Estimates, from a fitted model

Table. ML-estimated formation enthalpy [eV per atom].
Nb4S7: -1.23
MoLi3N3: -0.70
LiNdF4: -4.04
CuS3: -0.10
MnN2: 0.06
TaNbTe2O8: -2.12
RuCs3Br6: -1.46
Ag7S10: -0.08
Ge2Pd: -0.34
Fe1.54Sb0.46O4: -1.55
Eu2GeO5: -2.99
WFeCa2O6: -2.65
Lu2Pd: -0.70
Co2YbSi: -0.56
TiO7Br2 (Cmc21, no. 36): -0.78
Nb4SrO11: -2.99
CdClI7LaRb3: -1.59
Rb2SCl6: -1.18
Cd2Nd: -0.41
Pd16Te7: -0.35
CaN5.95Ni0.05: 0.08
CsBrCl4 (P21/c, no. 14): -0.88
Au3Co: 0.10
CoO6: -0.30
CdCe2Te4: -1.37
Sc2CBr2: -1.55
Ca2TaBiO6: -2.77
Mn4O10S3: -1.75
As3In4 (I-43d, no. 220): -0.20
Zn6Ti: -0.17
SnCo2Al: -0.33
ZrMo2Se6: -0.91